Machine-learning estimates, not calculations

At the ML-r2SCAN+rVV10 level, Fm-3m Ac(100) on P-3m1 Sm2O2S(0001) (remark: this method failed a lab check: work of separation) shows a work of interfacial separation of 1.71 J m⁻².
According to ML-r2SCAN+rVV10, P63/mmc V2AlC(0001) on Pnma TlAgTe(101) (remark: this method failed a lab check: work of separation) has a work of interfacial separation of 2.37 J m⁻².
At the ML-r2SCAN+rVV10 level, TaP(001)/NdSb(100) shows a work of interfacial separation of 2.81 J m⁻².
According to ML-r2SCAN+rVV10, P212121 BaSiO3(001) on P63mc CdBr2(0001) has a work of interfacial separation of 0.26 J m⁻².
At the ML-r2SCAN+rVV10 level, SiS2(010)/ZnP2(001) shows a work of interfacial separation of 0.27 J m⁻².
According to ML-r2SCAN+rVV10, Ta2C(0001)/BaCO3(001) (remark: this method failed a lab check: work of separation) has a work of interfacial separation of 0.54 J m⁻².
According to ML-r2SCAN+rVV10, Rh(100)/cubic SrZrO3(110) (remark: this method failed a lab check: work of separation) has a work of interfacial separation of 1.78 J m⁻².
At the ML-r2SCAN+rVV10 level, the Ti(0001)–Y2Si2O7(110) interface (remark: this method failed a lab check: a work of adhesion's change between two substrates) shows a work of separation (WoS) of 1.86 J m⁻².
At the ML-r2SCAN+rVV10 level, Mo3Ge(100)/TaIr3(100) shows a work of interfacial separation of 4.77 J m⁻².
According to ML-r2SCAN+rVV10, the Al(111)–NbSi2(11−21) interface (remark: this method has passed no lab check, and failed one on pairs that react) has a work of separation (WoS) of 2.69 J m⁻².
At the ML-r2SCAN+rVV10 level, P6422 TaSi2(10-10) on Pnma LaScO3(001) (remark: this method failed a lab check: work of separation) shows a work of interfacial separation of 2.08 J m⁻².
According to ML-r2SCAN+rVV10, WTe2(001)/hexagonal MoS2(0001) (remark: this method failed a lab check: work of separation) has a work of interfacial separation of 0.28 J m⁻².
At the ML-r2SCAN+rVV10 level, BiO2(111)/Mg2V2O7(001) shows a work of interfacial separation of 1.21 J m⁻².
According to ML-r2SCAN+rVV10, Pnma PtGe(001) on Ibam V6Si5(011) has a work of interfacial separation of 2.61 J m⁻².
According to ML-r2SCAN+rVV10, Sr(0001)/V6Si5(011) has a work of interfacial separation of 1.84 J m⁻².
At the ML-r2SCAN+rVV10 level, Mo3B2(100)/CoSi(100) shows a work of interfacial separation of 4.4 J m⁻².
At the ML-r2SCAN+rVV10 level, Cmcm TlI(111) on Pnma MgB4(001) shows a work of interfacial separation of 0.76 J m⁻².
According to ML-r2SCAN+rVV10, Pnma IrGe(011) on P63/mmc YCuO2(10-10) (remark: this method failed a lab check: work of separation) has a work of interfacial separation of 1.23 J m⁻².
According to ML-r2SCAN+rVV10, the Ni(111)–YSi(111) interface (remark: this method has passed no lab check, and failed one on pairs that react) has a work of separation (WoS) of 3.37 J m⁻².
At the ML-r2SCAN+rVV10 level, PtGe2(010)/Mo2B(101) shows a work of interfacial separation of 3.34 J m⁻².
At the ML-r2SCAN+rVV10 level, Pr(0001)/tetragonal MoO2(001) shows a work of interfacial separation of 2.99 J m⁻².
At the ML-r2SCAN+rVV10 level, I41md TaAs(001) on P213 PtAl(100) shows a work of interfacial separation of 4.15 J m⁻².
At the ML-r2SCAN+rVV10 level, the Pt(001)–B-terminated TiB2(0001) interface (remark: this method has passed no lab check, and failed one on pairs that react) shows a work of separation (WoS) of 5.07 J m⁻².
At the ML-r2SCAN+rVV10 level, ThIr5(0001)/PdTe2(0001) shows a work of interfacial separation of 2.77 J m⁻².